Estimates for ideal, clean interfaces

Formula  Theory  Remark  Work of separation [J/m²]
Sr(111) on SiO2(101) (α-cristobalite structure)  ML-predicted r2SCAN+rVV10  this method failed a lab check: a work of adhesion's change between two substrates  0.3
ZrN(100) deposited on Hf$_3$Si$_2$(100)  ML-predicted r2SCAN+rVV10  -  2.7
Pb(100) deposited on NbSi$_2$(10$\bar{1}$0)  ML-predicted r2SCAN+rVV10  -  1.7
V$_2$AlC(10$\bar{1}$0) deposited on Ba$_2$ZnSb$_2$(110)  ML-predicted r2SCAN+rVV10  this method failed a lab check: work of separation  1
P4/nmm LiOH(001) on Pnma Sb2S3(101)  ML-predicted r2SCAN+rVV10  -  0.2
CaWO$_4$(001) (scheelite type) covered by Pt(111)  ML-predicted r2SCAN+rVV10  this method failed a lab check: a work of adhesion's change between two substrates  0.6
RuAl(111) deposited on TaS$_2$(0001)  ML-predicted r2SCAN+rVV10  -  2.2
Sc-terminated ScB$_2$(0001) (aluminium diboride type) covered by Al(111)  ML-predicted r2SCAN+rVV10  this method has passed no lab check, and failed one on pairs that react  2.8
Ir(100) deposited on HgCdTe$_2$(100) [zincblende (110)]  ML-predicted r2SCAN+rVV10  this method failed a lab check: work of separation  2.4
P63/mmc V2AlC(0001) on P2/c MgWO4(110)  ML-predicted r2SCAN+rVV10  this method failed a lab check: work of separation  2.2
P6/mmm YGa2(10-11) on P63/mmc Ru(0001)  ML-predicted r2SCAN+rVV10  -  3.4
MoO$_2$($\bar{1}$01) (tugarinovite type) covered by La(111)  ML-predicted r2SCAN+rVV10  this method has passed no lab check, and failed one on pairs that react  3.2
F-43m InP(100) on F-43m ZnSe(100)  ML-predicted r2SCAN+rVV10  -  2.6
BaS$_3$(100) deposited on KYS$_2$(0001)  ML-predicted r2SCAN+rVV10  -  0.5
K$_2$PtS$_2$(001) deposited on Si$_2$N$_2$O(110)  ML-predicted r2SCAN+rVV10  -  0.6
body-centered cubic W(110) deposited on hexagonal GaN(11$\bar{2}$0)  ML-predicted r2SCAN+rVV10  this method failed a lab check: work of separation  3